Machine-learning estimates, not calculations

estimated HSE06 hybrid DFT gives Ti on Hf's site next to interstitial Be in HfO2 (Pca21) (remark: shallow levels aren't counted) a transition level above valence band (-2/-4) of 5.77 eV.